Calculated results with some random noise added

When Au diffusing interstitially in boron nitride [No. 194] (hexagonal, q = +1) is calculated with approximate r2SCAN, the 2D migration barrier in the (0 0 1) plane is 0.24 eV.
We ran approximate HSE06 on the La_Al-Ti_Al complex in corundum (aluminum oxide) and found that its association energy for La_Al^•• + Ti_Al^• -> (La_Al–Ti_Al)^••• (positive if bound) is -0.18 eV.